Estimates, from a fitted model

Columns: ML-estimated band gap [electron volts]; ML-estimated thermal conductivity [W m⁻¹ K⁻¹]; ML-estimated Debye θ [kelvin]; ML-estimated enthalpy of formation from the elements [eV atom⁻¹]; ML-estimated linear expansion coefficient [10⁻⁶/K]
Fe1.84Zn0.16BO4 is 1.36 5.5 552 -2.01 7.5
RbBe2BBr2O3 (R32, #155) is 7.07 2.54 297 -2.47 19.6
Rh0.134Ir0.536S2 is 1.41 9.1 390 -0.48 8.0
RbYGeS4 is 3.19 1.32 226 -1.48 17.9
ReTeS3Si is 1.20 4.08 206 -0.52 9.5
GaTeI7 is 1.76 0.53 105 -0.33 30.7
La4GaSbS9 (Aea2, #41) is 2.35 0.81 268 -1.84 12.1
BaV2H6S9 is 1.68 1.17 235 -0.71 19.1
K2TiAg2Se4 is 1.83 0.59 173 -0.97 22.1
CsSc0.15Sb0.85Te2 is 0.58 0.442 132 -0.72 26.3
Al0.81Ga0.19As0.556Sb0.444 is 1.54 9.8 326 -0.41 4.9
Tl4Ti3Se14 is 0.95 0.59 161 -0.63 17.1
Cd0.95Co0.05Ga2Se4 is 2.34 2.03 226 -0.74 9.0
CrH9I3P3 is 1.77 1.94 185 -0.21 24.0
Gd2WS6 is 1.66 1.74 256 -1.52 11.2
K2SiS3 (Cmc2_1, #36) is 3.77 1.23 232 -1.34 27.1
Hg0.96S0.85Ga0.15As0.04 is 1.54 0.466 143 -0.28 18.3
KSbTe2 is 0.50 0.80 163 -0.56 25.5
CsHfAgSe3 is 1.36 0.492 160 -1.22 19.4
Nb1.8Ta0.2O5 (P2/m, #10) is 3.38 2.43 439 -2.85 2.1
Zn4InAgO6 is 2.65 5.8 362 -1.59 6.4
GaAs0.98N0.02 is 1.27 18.8 343 -0.40 6.1
MnCd2HgSe4 is 1.49 1.17 169 -0.62 4.5
Ga2GePbS6 is 2.50 0.98 235 -0.69 10.2
In1.5Cu0.5Se2.8 is 1.04 2.18 197 -0.57 9.6
Lu0.43Er0.57PS4 is 2.83 1.78 251 -1.18 10.9
LiTa3(CoO3)4 is 2.76 2.57 455 -2.33 9.8
P21/c CdAsS is 1.39 1.83 219 -0.43 9.9
Ge0.7Te0.2Pb0.8Se0.3 is 0.37 5.8 153 -0.19 16.8
CSm(Te2O5)2 is 3.89 1.06 271 -1.65 15.4
SrPdSO is 1.26 2.82 269 -1.69 13.6
NaAgSe0.92S0.08 is 1.27 0.60 210 -0.68 27.5